Estimated by a model fitted to DFT

At the estimated hybrid DFT (HSE06) level, K on Ga's site next to a vacancy of P in zinc-blende GaP in F-43m shows a binding energy E<sub>b</sub> for E<sub>F</sub> = E<sub>v</sub> + E<sub>g</sub>/2 (positive if bound) of 2.49 eV. At the surrogate DFT (r2SCAN) level, Zr<sub>i</sub> migration in orthorhombic yttrium fluoride (doubly positive) shows a migration barrier of 1.71 eV. At the surrogate hybrid DFT (HSE06) level, substitutional Be on the Zn site next to substitutional C on the O site (Be<sub>Zn</sub>–C<sub>O</sub>) in wurtzite zinc oxide in P6<sub>3</sub>mc, #186 shows a binding energy E<sub>b</sub> for Be<sub>Zn</sub><sup>•</sup> + C<sub>O</sub><sup>••••</sup> ⇌ (Be<sub>Zn</sub>-C<sub>O</sub>)<sup>•••••</sup> (positive if bound) of 1.43 eV. At the surrogate hybrid DFT (HSE06) level, substitutional Mo on the Hf site next to interstitial Li (Mo<sub>Hf</sub>–Li<sub>i</sub>) in monoclinic hafnium oxide shows a binding energy E<sub>b</sub> for Mo<sub>Hf</sub><sup>••</sup> + Li<sub>i</sub><sup>•</sup> ⇌ (Mo<sub>Hf</sub>-Li<sub>i</sub>)<sup>•••</sup> (positive if bound) of -0.26 eV.